the YNbO$_4$ (010)/FeSe$_2$ (010) heterojunction was studied in ML-r²SCAN+rVV10 with HSE06 band edges, where its E$_v$(YNbO$_4$) - E$_v$(FeSe$_2$) equals -3.21 eV.
Within ML-r²SCANh, Ca$_3$In$_2$MgO$_{13}$S$_2$ (Pmc2$_1$) is found to have a formation energy from the elements of -2.36 eV/atom.